These calculated values have been blurred a little, so none is exact

approximate HSE06 predicts that a Sc_Hf substitution beside substitutional F on the O sublattice in HfO2 in Pca21 has a +1/0 level, VBM-referenced of 0.05 eV.
approximate HSE06 gives Sn on Si's site next to a vacancy of Si in α-quartz SiO2 (remark: Sn_Si–v_Si(-2) can rearrange into a lower defect; Sn_Si–v_Si(-2) may not be converged; Sn_Si–v_Si(-4) may not be converged; Sn_Si–v_Si can rearrange into a lower defect) a -2/-4 thermodynamic level (from VBM) of 5.42 eV.